Note: every value here is a machine-learned estimate of the named method's result; none was calculated or measured. Some random noise has been added.

Within ML-HSE06, the interstitial detachment energy (cost of moving the added interstitial far from the cluster, all species neutral) for a vacancy decorated with four Ga on adjacent substitutional sites in Ge after capturing a single Zn interstitial comes to about 3.3 eV.
Based on ML-HSE06, the binding energy of the complex (neutral pair from neutral constituents, isolated defects minus complex) for the (Mo_Sn + Znᵢ) complex in cassiterite (SnO₂) is estimated at 1.47 eV.
Q: What is the ML-r²SCAN segregation energy (best interface site versus semiconductor bulk, negative values favour pile-up) for the Na_i defect at the LaB6 (relaxed from COD 2104747)/Si(111) interface (remark: an idealized interface)? A: -0.6 eV.
Estimated dopant segregation energy for Mn at an interstitial site placed at the Lu (hcp)-on-SiGe(100) interface (remark: an idealized interface) (ML-r²SCAN): -1.89 eV.
For Co(0001) in contact with La2SiO5(100) across an interface containing C at 0.25 monolayer coverage (remark: not checked against measurements), the relaxed film-substrate work of separation expected from ML-r²SCAN is 1.0 J/m^2.
The ML-HSE06 number for the neutral-pair binding energy of single-layer MoTe2 with the Al adatom sitting right next to P at a site normally held by Mo is 3.1 eV.
[ML-r²SCAN] The interface segregation energy (lowest-energy interface site minus semiconductor bulk site) for S substituting for Si in the interfacial region of amorphous SiO2/Si(100) (remark: an idealized interface; a learned potential made the glass) is -1.2 eV.
